* Sm4O4Se3 [Amm2, no. 38], evaluated at temperature T = 300 K: ML-r2SCAN meta-GGA lattice thermal conductivity κ_pure of isotopically pure material 5.4 W m-1 K-1
* Li2CaSiS4 [I-42m, no. 121]: ML-r2SCAN+rVV10 direction-averaged phonon thermal conductivity of the isotopically pure crystal at 300 K from the Boltzmann transport equation with r2SCAN 3.7 W m-1 K-1
* BTa3O9 [Pnma, no. 62], evaluated at temperature T = 300 K: ML-r2SCAN meta-GGA lattice thermal conductivity κ_pure of isotopically pure material 6.4 W m-1 K-1
* CsCaVS4 [Pnma, no. 62], evaluated at temperature T = 300 K: ML-r2SCAN+rVV10 lattice thermal conductivity κ_pure of isotopically pure material 0.75 W m-1 K-1